Neural-network predictions for real and hypothetical materials (not simulated directly):

Within ML-DD-RSH-CAM, a K dopant on a Ba site in Ba8Al10O5(BiO3)12 (#2) (remark: further charges may be stable) is found to have an acceptor ionization energy (0/-) of 1.53 eV.
Within ML-r2SCAN, Cs2WSiN4 (#216) is found to have an ion-clamped dielectric constant of 5.30.
Rb2BaSiS4 (#14) (temperature: 300) was studied in ML-r2SCAN+rVV10, where its isotropic average of the lattice thermal conductivity tensor at 300 K without isotopic disorder (phonon Boltzmann equation, r2SCAN meta-GGA) equals 0.46 W m-1 K-1.
A neutral vacancy on the Sc sublattice in ScTiSe4 (#10) (Sc-rich) was studied in ML-r2SCAN+rVV10, where its defect formation enthalpy ΔHf equals 6.68 eV.